Machine-learning estimates, not calculations

compound & symmetry & system & method & result \\
\hline
monoclinic ZrO2 & - & Be(i)-F(i) associate & estimated HSE06 hybrid DFT & E_b (isolated defects minus complex) for Be(i)^2+ + F(i)^- ⇌ (Be(i)–F(i))^+ 0.9 eV \\
rutile TiO2 & - & Sc(Ti)-V(Ti) associate & estimated HSE06 hybrid DFT & E_b (isolated defects minus complex) for Sc(Ti)^- + V(Ti)^0 ⇌ (Sc(Ti)–V(Ti))^- 0.05 eV \\
monoclinic HfO2 & P21/c & Zr on Hf's site next to interstitial Be & ML-estimated HSE06 hybrid DFT & E_b (isolated defects minus complex) for Fermi level at the conduction band minimum 0.17 eV \\
cuprite (Cu2O) & - & Br(O)-F(O) associate & surrogate HSE06 hybrid DFT & E_b (isolated defects minus complex) for neutral defects 0.89 eV \\
alpha-quartz SiO2 & P3_221 & Al(Si)-Re(Si) associate & estimated HSE06 hybrid DFT & E_b (isolated defects minus complex) for Al(Si)^- + Re(Si)^+ ⇌ (Al(Si)–Re(Si))^0 1.12 eV \\
beta-Si3N4 & - & Be(Si)-Be(Si) associate & ML-predicted HSE06 hybrid DFT & E_b (isolated defects minus complex) for Be(Si)^- + Be(Si)^0 ⇌ (Be(Si)–Be(Si))^- 0.89 eV \\
4H-SiC & P6_3mc & B(Si)-F(i) associate & estimated HSE06 hybrid DFT & E_b (isolated defects minus complex) for Fermi level at the valence band maximum 1.63 eV \\
zinc-blende GaAs & - & complex of a substitutional silicon impurity at the gallium site and a vanadium interstitial defect & ML-HSE06 hybrid DFT & E_b (isolated defects minus complex) for Si(Ga)^+ + vanadium(i)^+ ⇌ (Si(Ga)–vanadium(i))^2+ -0.21 eV \\
β-Ga2O3 & C2/m & F(O)-Ga(i) associate & ML-HSE06 hybrid DFT & E_b (isolated defects minus complex) for Fermi level at the host's own trapped hole's level -1.16 eV \\
theta-Al2O3 & C2/m & K on Al's site next to Nb on Al's site & estimated HSE06 hybrid DFT & E_b (isolated defects minus complex) for K(Al)^2- + Nb(Al)^+ ⇌ (K(Al)–Nb(Al))^- 1.2 eV \\
molybdenite (MoS2) & P6_3/mmc & F(S)-Ge(Mo) associate & ML-estimated HSE06 hybrid DFT & E_b (isolated defects minus complex) for neutral defects 1.34 eV \\
cubic BAs & F-43m & V(B)-Cu(i) associate & estimated HSE06 hybrid DFT & E_b (isolated defects minus complex) for V(B)^2- + Cu(i)^+ ⇌ (V(B)–Cu(i))^- 2.52 eV \\
Ge-I & - & Ag(Ge)-C(i) associate & ML-estimated HSE06 hybrid DFT & E_b (isolated defects minus complex) for Ag(Ge)^0 + C(i)^+ ⇌ (Ag(Ge)–C(i))^+ 1.14 eV \\
c-In2O3 & - & F(O)-N(i) associate & ML-HSE06 hybrid DFT & E_b (isolated defects minus complex) for Fermi level at the conduction band minimum 0.95 eV \\
monoclinic ordered Hf0.5Zr0.5O2 & Pc & Ag(Zr)-Y(Hf) associate, ordered alloy & ML-predicted HSE06 hybrid DFT & E_b (isolated defects minus complex) for Fermi level in the middle of the gap -0.3 eV \\
bixbyite Sc2O3 & - & Zr(Sc)-N(i) associate & surrogate HSE06 hybrid DFT & E_b (isolated defects minus complex) for neutral defects 3.17 eV \\
cubic ZnSe & - & Br(Se)-Sb(Zn) associate & ML-HSE06 hybrid DFT & E_b (isolated defects minus complex) for neutral defects 1.16 eV \\
hexagonal GaN & - & Ca(Ga)-Ni(Ga) associate & ML-estimated HSE06 hybrid DFT & E_b (isolated defects minus complex) for Ca(Ga)^0 + Ni(Ga)^+ ⇌ (Ca(Ga)–Ni(Ga))^+ 0.69 eV \\
cubic InP & F-43m & Cl(P)-V(P) associate & estimated HSE06 hybrid DFT & E_b (isolated defects minus complex) for Cl(P)^2+ + V(P)^- ⇌ (Cl(P)–V(P))^+ 0.94 eV \\
tetragonal TiSrO3 & - & Re(Sr)-H(i) associate & estimated HSE06 hybrid DFT & E_b (isolated defects minus complex) for Re(Sr)^3+ + H(i)^+ ⇌ (Re(Sr)–H(i))^4+ 0.31 eV \\
zinc-blende SiGe & F-43m & Sb on Si's site next to interstitial K, an ordered alloy & surrogate HSE06 hybrid DFT & E_b (isolated defects minus complex) for Sb(Si)^+ + K(i)^+ + 2 e⁻ ⇌ (Sb(Si)–K(i))^0 0.03 eV \\
2H-AlN & - & Cl(N)-Li(Al) associate & estimated HSE06 hybrid DFT & E_b (isolated defects minus complex) for Fermi level at the valence band maximum 0.96 eV \\
2H-WS2 & P63/mmc & Mn on W's site next to interstitial Cr & surrogate HSE06 hybrid DFT & E_b (isolated defects minus complex) for neutral defects 0.9 eV \\
hexagonal La2O3 & P-3m1 & Zn on La's site next to Zr on La's site & ML-predicted HSE06 hybrid DFT & E_b (isolated defects minus complex) for neutral defects 4.36 eV \\
CuAu-I ordered In0.5Ga0.5As & P-4m2 & Zr(In)-H(i) associate, ordered alloy & ML-HSE06 hybrid DFT & E_b (isolated defects minus complex) for neutral defects 0.08 eV \\
ZnTe & F-43m & Hf on Zn's site next to Zr on Zn's site & estimated HSE06 hybrid DFT & E_b (isolated defects minus complex) for neutral defects 0.36 eV \\
wurtzite ZnO & P63mc & Ge on Zn's site next to S on O's site & surrogate HSE06 hybrid DFT & E_b (isolated defects minus complex) for Ge(Zn)^+ + S(O)^0 ⇌ (Ge(Zn)–S(O))^+ 0.02 eV \\
Si-I & - & Ag(Si)-Zn(Si) associate & ML-HSE06 hybrid DFT & E_b (isolated defects minus complex) for Ag(Si)^+ + Zn(Si)^0 ⇌ (Ag(Si)–Zn(Si))^+ 1.73 eV \\
cubic diamond (C) & - & Te(C)-C(i) associate & ML-predicted HSE06 hybrid DFT & E_b (isolated defects minus complex) for Te(C)^2+ + C(i)^0 ⇌ (Te(C)–C(i))^2+ 1.6 eV \\
zinc-blende ZnS & - & Li(Zn)-H(i) associate & ML-predicted HSE06 hybrid DFT & E_b (isolated defects minus complex) for neutral defects 3.74 eV \\
tetragonal HfSiO4 & I4_1/amd & Be(Si)-La(Si) associate & ML-predicted HSE06 hybrid DFT & E_b (isolated defects minus complex) for Fermi level at the valence band maximum 1.32 eV \\
rutile SnO2 & P4_2/mnm & Zn(Sn)-Cr(i) associate & ML-estimated HSE06 hybrid DFT & E_b (isolated defects minus complex) for Fermi level at the valence band maximum 1.43 eV \\